# Surrogate-model predictions for possibly hypothetical materials (not calculations)

formula	space group	system	functional	remark	result
Ra2LaFeO6	Fm-3m	-	ML-HSE06 hybrid DFT	-	predicted bandgap energy 2.40 eV
BL GaTe	-	-	ML-r2SCAN+rVV10	this method failed a lab check	ideal work of separation 0.232 J m-2
tetragonal CuCd₂AlS₄	I4̄	-	ML-r2SCAN meta-GGA	-	K_0 72 GPa
P-3m1 CaO2H2(0001) on Pm-3m BaSnO3(110), fit 3	-	-	ML-r2SCAN+rVV10 with HSE06 band edges	-	barrier height for holes going from the film to the substrate 0.24 eV
trigonal BaGaGe	P3m1	-	ML-r2SCAN meta-GGA	-	predicted bandgap energy 0.00 eV
orthorhombic Po₄BiSbTe₃S₃	Cmmm	-	ML-r2SCAN meta-GGA	-	shear modulus G 15.0 GPa
monoclinic ordered Mg₀.₅Cd₀.₅Te	Pm	-	ML-r2SCAN and r2SCAN+rVV10	-	static relative permittivity 8.6
Na (110)/sinoite-type Si₂N₂O (110) interface	-	-	ML-r2SCAN+rVV10	this method failed a lab check	work of separation W_sep 1.45 J m-2
trigonal ZrTi₆Mo₂	P3̄m1	(011̄3) surface plane	ML-r2SCAN+rVV10	-	E_surf 2.27 J m-2
TiIr₃/ZnO (101̄0)	-	-	ML-r2SCAN meta-GGA	-	interface energy 0.95 J m-2
monoclinic Zr₃VZnGe₃	P2₁/m	-	ML-r2SCAN meta-GGA	-	E_form -0.71 eV/atom
Hf (0001)/BaO-terminated cubic perovskite-type BaZrO₃ (001) interface	-	-	ML-r2SCAN+rVV10 with HSE06 band edges	-	Schottky barrier Φ_n 0.47 eV
monoclinic Al₇Cu₄₈Si₇Hg₂	Cm	-	ML-r2SCAN meta-GGA	-	shear modulus G 53 GPa
Sc7GeS5	Cmcm	neutral S vacancy, S-rich	ML-r2SCAN meta-GGA	-	E_f 4.43 eV
tetragonal Sc₂HfCu	P4/mmm	(001) surface plane	ML-r2SCAN meta-GGA	-	work function φ 3.74 eV
Rb2K2V2O7	C2/m	Rb migration by the interstitial mechanism, charge: 2, path: the easiest	ML-r2SCAN on a learned potential's paths	-	migration barrier 0.19 eV